Task: estimate the ML-r2SCAN meta-GGA result for Pd6CuAg (space group P4/mmm).
Answer: formation energy -0.04 eV per atom

Q: What does ML-r2SCAN meta-GGA give for hexagonal CoTi6As2 (space group P-62m, #189)?
A: The formation energy is -0.71 eV per atom.

Q: What does ML-HSE06 hybrid DFT give for Ba2AlSiGeSe8 (space group R3m)?
A: The estimated energy gap is 0.00 eV.

Task: estimate the ML-r2SCAN meta-GGA result for the V_Zn^{0} defect in orthorhombic Al2ZnAu2 (space group Pmmn, #59) (Zn-rich growth conditions).
Answer: ΔEf 0.78 eV

Q: What does ML-r2SCAN+rVV10 with HSE06 band edges give for cubic C(100) deposited on trigonal CaI2(0001)?
A: The VBM of C relative to CaI2 is 0.29 eV.

Task: estimate the ML-r2SCAN+rVV10 result for the Ga(010)/LiF(110) interface (remark: this method failed a lab check).
Answer: interfacial work of separation 0.35 J m-2

Q: What does ML-r2SCAN meta-GGA give for orthorhombic In8Zr2Ce2B3C2 (space group Pmmm, #47)?
A: The free-carrier plasma frequency is 3.05 eV.

Q: What does ML-r2SCAN+rVV10 with HSE06 band edges give for Pnma LaInO3(110) on P-3m1 La2O3(0001)?
A: The VBM of LaInO3 relative to La2O3 is -0.15 eV.

Task: estimate the ML-r2SCAN+rVV10 result for a-Ge24Te51Se21S4 (remark: a learned potential made the glass).
Answer: mass density (ρ) 4.97 g/cm³

Q: What does ML-r2SCAN meta-GGA give for hexagonal SrNaP (space group P6_3/mmc, #194)?
A: The static relative permittivity is 21.5.

Q: What does ML-r2SCAN meta-GGA give for LaBe2Te3 (space group P-3m1)?
A: The bulk modulus B0 is 39.4 GPa.

Q: What does ML-r2SCAN meta-GGA give for tetragonal InZn4La2As3 (space group P-4m2, #115)?
A: The free-carrier plasma frequency is 3.85 eV.

Task: estimate the ML-r2SCAN meta-GGA result for a (111)-oriented surface of tetragonal IrRh2Ti (space group P4_2/mmc, #131).
Answer: vacuum work function 4.54 eV

Task: estimate the ML model of the study of adsorption in HSE06 (starting from r2SCAN's structures) result for a (11-1)-oriented surface of monoclinic LuAM (space group P2_1/c, #14).
Answer: adsorption energy E_ads of F at the HSE06 level -0.79 eV

Task: estimate the ML-BEEF-vdW result for PtRhTe3 (space group R-3m).
Answer: estimated energy gap 0.00 eV

Q: What does ML-r2SCAN+rVV10 give for cubic Ca(111) grown on cubic Y2O3(110) (remark: this method failed a lab check)?
A: The interfacial work of separation is 1.22 J m-2.